Machine-learning estimates, not calculations

At the ML-HSE level, a complex of magnesium on the germanium site and a nickel interstitial defect in quartz-type germanium(IV) oxide shows a binding energy (positive if they attract) (Mg_Ge(-2) + Ni_i(0) → Mg_Ge–Ni_i(-2)) of 0.6 eV.
According to surrogate HSE, a complex of tantalum on the lanthanum site and a hydrogen interstitial defect in rhombohedral lanthanum aluminium oxide (remark: shallow levels aren't counted) has a transition level above valence band (+3/+1) of 3.72 eV.
According to ML-estimated HSE, Be on Si's site next to Sr on Si's site in 3C-SiC (F-43m) has a binding energy (positive if they attract) (Fermi level at the conduction band's bottom) of -0.79 eV.
At the ML-predicted HSE level, a complex of zirconium on the gallium site and a beryllium interstitial defect in gallium mononitride shows a binding energy (positive if they attract) (Zr_Ga(+1) + Be_i(+2) + 2 e⁻ → Zr_Ga–Be_i(+1)) of -0.08 eV.
According to estimated HSE, a complex of carbon on the oxygen site and potassium on the silicon site in zircon-type ZrSiO$_{4}$ has a binding energy (positive if they attract) (C_O(+2) + K_Si(-1) → C_O–K_Si(+1)) of 6.05 eV.
At the ML-predicted HSE level, a complex of aluminum on the silicon site and sodium on the silicon site in disilicon dinitride oxide (#36) (remark: shallow levels aren't counted) shows a transition level above valence band (-1/-2) of 2.01 eV.
At the ML-estimated HSE level, v$_{Ti}$-mediated Re$_{Ti}$ diffusion in rutile titanium(IV) oxide (#136) (1- charge state) shows a migration barrier of 2.47 eV.
According to surrogate r²SCAN, tin interstitial migration in magnesium monoxide (neutral charge state) has a migration barrier of 0.57 eV.
According to ML-estimated r²SCAN, v$_{O}$-mediated Se$_{O}$ diffusion in zircon-type hafnium(IV) silicate (#141) (neutral charge state) has a migration barrier of 4.24 eV.
According to ML-predicted r²SCAN, Ni migration by the interstitial mechanism in InGaAs2 (P-4m2) (ordered zinc-blende, charge +2) has a migration barrier of 0.6 eV.
According to estimated HSE, Sb on Si's site next to interstitial K in alpha-quartz SiO2 (P3221) (remark: shallow levels aren't counted) has a transition level above valence band (+2/0) of 3.42 eV.
According to estimated HSE, a complex of bromine on the oxygen site and a nickel interstitial defect in monoclinic gallium sesquioxide has a binding energy (positive if they attract) (Fermi level at the host's own trapped hole's level) of -0.77 eV.
At the estimated HSE level, a complex of copper on the tin site and tantalum on the tin site in rutile tin(IV) oxide shows a binding energy (positive if they attract) (Cu_Sn(-3) + Ta_Sn(+1) → Cu_Sn–Ta_Sn(-2)) of 1.83 eV.
At the surrogate HSE level, Nb on Hf's site next to interstitial F in monoclinic HfO2 (P21/c) shows a binding energy (positive if they attract) (between neutral defects) of 2.83 eV.
At the ML-HSE level, a complex of silicon on the sulfur site and tin on the zinc site in zinc-blende ZnS (#216) (remark: shallow levels aren't counted) shows a transition level below conduction band (0/-2) of 0.43 eV.
At the estimated r²SCAN level, zirconium interstitial migration in gallium monophosphide (1+ charge state) shows a migration barrier of 1.92 eV.
According to surrogate HSE, Se on N's site next to interstitial Cr in β-Si3N4 (P63/m) has a binding energy (positive if they attract) (Fermi level at the valence band's top) of -1.46 eV.
According to ML-HSE, a complex of carbon on the zirconium site and calcium on the zirconium site in monoclinic zirconium(IV) oxide (#14) (remark: shallow levels aren't counted) has a transition level above valence band (0/-2) of 1.62 eV.
At the ML-predicted HSE level, a complex of scandium on the titanium site and a carbon interstitial defect in antiferrodistortive strontium titanium trioxide (remark: shallow levels aren't counted) shows a transition level above valence band (+3/+1) of 2.12 eV.
According to estimated r²SCAN, v$_{Al}$-mediated S$_{Al}$ diffusion in aluminium has a migration barrier of 0.98 eV.
At the ML-estimated HSE level, a complex of titanium on the aluminum site and a beryllium interstitial defect in alpha-aluminum(III) oxide shows a binding energy (positive if they attract) (Ti_Al(0) + Be_i(+2) → Ti_Al–Be_i(+2)) of 0.15 eV.
At the ML-predicted HSE level, a complex of bromine on the oxygen site and strontium on the scandium site in cubic scandium sesquioxide (remark: shallow levels aren't counted) shows a transition level below conduction band (+1/0) of 4.93 eV.
According to ML-HSE, a complex of aluminum on the indium site and scandium on the indium site in bixbyite diindium trioxide (remark: shallow levels aren't counted) has a transition level below conduction band (+1/0) of 2.02 eV.
According to ML-predicted HSE, a complex of a sodium interstitial defect and a sodium interstitial defect in aluminium nitride has a binding energy (positive if they attract) (between neutral defects) of 1.43 eV.